# Properties predicted by machine learning for possibly hypothetical materials (not simulated directly)

Calculations on a Hf self-interstitial in HfCa<sub>6</sub>O<sub>8</sub> in Fm-3m (in the growth that favours it most) with ML-r2SCAN with HSE06 band edges (remark: further charges may be stable) yield an E<sub>f</sub>(q = +2, E<sub>F</sub> = E<sub>VBM</sub>) of -5.59 eV. With ML-r2SCAN with HSE06 band edges, we obtain for antisite Ni on the Ra sublattice in Ta<sub>2</sub>NiRa<sub>3</sub>O<sub>9</sub> in P-3m1 (in the growth that favours it most) (remark: further charges may be stable) an E<sub>f</sub>(q = +2, E<sub>F</sub> = E<sub>VBM</sub>) of 0.36 eV.